Estimates, from a fitted model

# ML-estimated band gap [electron-volts]; ML-estimated Debye temperature Θ_D [kelvin]; ML-estimated highest zone-centre phonon frequency [cm⁻¹]; ML-estimated heat of formation [eV/atom]
Ga₁.₃₄Co₀.₆₆O₃ = 2.91 563 737 -1.97
La2Br3N = 3.74 191 396 -2.24
Na₇NbAs₄ = 1.27 250 305 -0.59
Rb₃Ga₃Ge₇Te₂₀ = 0.93 153 278 -0.39
AlSiTeO₄ = 3.91 395 1034 -2.54
Rb₂Mg₀.₉₆Hg₀.₀₄Sb₄S₈ = 1.98 191 373 -0.73
YVS2O8 = 2.78 418 1223 -2.26
La₂MgMoO₇ = 2.84 418 820 -3.13
As₀.₆₃P₀.₃₇ = 0.27 260 386 -0.02
AgIn₀.₈₅Ga₀.₁₅Se₂ = 1.36 173 238 -0.47
BaP3O8 (space group P42/m) = 7.59 360 1266 -2.75
Bi₀.₄Sb₀.₆I₃ = 1.85 109 169 -0.33
Mg0.92Ga0.08O = 7.34 889 556 -3.04
Mn₃Pd₂O₈ = 0.87 455 688 -1.45
Na2Zn(WO4)2 = 4.13 296 942 -2.19
Na2AgAsS3 = 2.30 214 386 -0.69
CdBiFO₂ = 3.09 243 571 -1.60
Sn₀.₉₅Ge₀.₀₅Cl₂ = 3.73 163 275 -1.09
CsSmMgS₃ = 3.42 227 345 -1.98
TeSn₀.₉₆Ge₀.₀₄ = 0.23 197 53.2 -0.30
CsCoI₂.₅Cl₀.₅ = 2.39 113 240 -1.04
KBiIn₂S₆ = 1.73 213 342 -0.72
As0.31Te0.69 = 0.58 169 201 -0.01
CsCd3AsS5 = 2.56 195 394 -0.72
Sr₃La₂B₄Se₁₂ = 2.48 213 719 -1.33
Dy₀.₁₅Pr₀.₈₅Rb₃Cl₆ = 6.13 160 261 -2.41
Li₂CuGeO₄ = 3.13 500 835 -1.90
Ca₂.₆Sr₀.₄N₂ = 2.13 421 495 -0.92
Ni₃(AsS₄)₂ = 1.18 286 456 -0.33
NiCl₁.₈₈Br₀.₁₂ = 3.31 227 356 -1.04
YAgS₂ = 2.59 244 298 -1.57
Pr₃Al₄As₅P₂ = 0.86 330 409 -1.07